ML estimates (not first-principles results):

| Formula | Space group | Theory | Estimated electronic band gap [eV] |
|---|---|---|---|
| K6Sr3Mo2Se4O24 | R-3m, rhombohedral | ML-HSE06 hybrid DFT | 4.45 |
| C6H6BrNO2 | P21/c | ML-HSE06 hybrid DFT | 3.68 |